# Predictions of a model fitted to DFT for materials that may not exist (not first-principles results)

With ML-r2SCAN, we obtain for Ag2LaSeS2 (space group C2/m) a refractive index anisotropy (Δn) of 0.458.
With ML-r2SCAN, of the electrons alone, at long wavelengths, we obtain for ordered Na₁.₅K₀.₅CN₂ (space group R3̄, no. 148) a refractive index anisotropy (Δn) of 0.144.
With ML-HSE06, we obtain for Fe2(TeO4)3 (space group Pmm2) a refractive index anisotropy (Δn) of 0.086.
With ML-r2SCAN+U and HSE06, we obtain for Ca₉Al₃V₃CoO₂₀ (space group P1, no. 1) a refractive index anisotropy (Δn) of 0.128.
With ML-r2SCAN, of the electrons alone, at long wavelengths, we obtain for CrO3 (space group Ama2) a refractive index anisotropy (Δn) of 0.411.
Calculations on HfZr3NbSn4Pt3O24 (space group P-1) with ML-HSE06, on the structure from r2SCAN, of the electrons alone, at long wavelengths yield a refractive index anisotropy (Δn) of 0.216.
With ML-r2SCAN+U and HSE06, we obtain for monazite lanthanum chromate(V) a refractive index anisotropy (Δn) of 0.103.
Calculations on Mg₂AuInS₄ (space group I4̄2m, no. 121) with ML-r2SCAN and HSE06 yield a refractive index anisotropy (Δn) of 0.061.
With ML-r2SCAN and r2SCAN+rVV10, we obtain for KCuZrSeS₂ (space group Cmcm, no. 63) a refractive index anisotropy (Δn) of 0.959.
Calculations on SrMgCo(TaO4)2 (space group P-1) with ML-HSE06 yield a refractive index anisotropy (Δn) of 0.060.
Calculations on RuSiO₆ (space group P4̄2₁m, no. 113) with ML-HSE06 yield a refractive index anisotropy (Δn) of 0.079.
Calculations on Li₂SrGeS₄ (space group Pmn2₁, no. 31) with ML-HSE06 yield a refractive index anisotropy (Δn) of 0.040.
Calculations on LiDyAl₂V₄O₁₅ (space group P1̄, no. 2) with ML-HSE06 yield a refractive index anisotropy (Δn) of 0.079.
With ML-r2SCAN and r2SCAN+rVV10, we obtain for Mn₃VGe₃Sb₃S₇ (space group Cc, no. 9) a refractive index anisotropy (Δn) of 0.262.
Calculations on TiHfVO6 (space group C2/m) with ML-HSE06, on the structure from r2SCAN, of the electrons alone, at long wavelengths yield a refractive index anisotropy (Δn) of 0.128.
With ML-HSE06, we obtain for BaCo(SeO₃)₂ (space group Pnma, no. 62) a refractive index anisotropy (Δn) of 0.101.
With ML-HSE06, of the electrons alone, at long wavelengths, we obtain for Ho₂MgGeO₆ (space group Pmc2₁, no. 26) a refractive index anisotropy (Δn) of 0.035.
With ML-HSE06, we obtain for Na₄BeGaH₈ (space group Pmn2₁, no. 31) a refractive index anisotropy (Δn) of 0.039.
With ML-HSE06, we obtain for Sr3Ga2S6 (space group I4/mmm) a refractive index anisotropy (Δn) of 0.098.
With ML-HSE06, we obtain for Eu3Mn6V3Sn2O24 (space group I41/a) a refractive index anisotropy (Δn) of 0.044.
Calculations on titanium(IV) oxysulfate (space group Pnma, no. 62) with ML-HSE06 yield a refractive index anisotropy (Δn) of 0.151.
Calculations on Tm₃Al₂InN₆ (space group P2₁/m, no. 11) with ML-HSE06 yield a refractive index anisotropy (Δn) of 0.073.
With ML-HSE06, we obtain for PtGa₈O₈ (space group Fm3̄m, no. 225) a refractive index anisotropy (Δn) of 0.000.
Calculations on Sr₂RhSe₃F (space group C2/m, no. 12) with ML-r2SCAN yield a refractive index anisotropy (Δn) of 0.911.
Calculations on Na₃(B₁₂H₁₂)I (space group R3̄m, no. 166) with ML-HSE06 yield a refractive index anisotropy (Δn) of 0.011.
With ML-HSE06, we obtain for Pb₂NbO₂(SeO₃)₂I (space group P2₁, no. 4) a refractive index anisotropy (Δn) of 0.166.
With ML-r2SCAN, we obtain for ordered Ga₀.₈₇₅Al₀.₁₂₅As (space group F4̄3m, no. 216) a refractive index anisotropy (Δn) of 0.003.
Calculations on ZrTi₂Pt₄Sb₄ (space group I4̄2m, no. 121) with ML-HSE06 yield a refractive index anisotropy (Δn) of 0.057.
Calculations on KSr(SiO₃)F (space group P3̄, no. 147) with ML-HSE06 yield a refractive index anisotropy (Δn) of 0.015.
With ML-HSE06, we obtain for CuB2O4 (space group I-42d) a refractive index anisotropy (Δn) of 0.027.
Calculations on ordered Na₇Mn₇GaSe₂.₅S₁₀.₅ (space group C2/m, no. 12) with ML-HSE06 yield a refractive index anisotropy (Δn) of 0.198.
Calculations on LaBi3O6 (space group P-1) with ML-HSE06, of the electrons alone, at long wavelengths yield a refractive index anisotropy (Δn) of 0.101.